Estimates, from a fitted model

# ML-estimated bandgap [electronvolts]; ML-estimated volume per atom [Å³]
TiCdSe3 | 0.64 23.3
Cs3Ga9Cu2Se2S15 | 2.63 24.4
Zn0.96Sb0.04O | 3.28 12.16
LaEr3S6 | 2.31 23.2
K3PSSe3 | 2.72 29.9
RbSb3(TeSe6)2 | 1.27 29.3
LiMgP0.65V0.35O4 | 3.59 10.34
RbNa4PO5 (P-1) | 5.05 13.98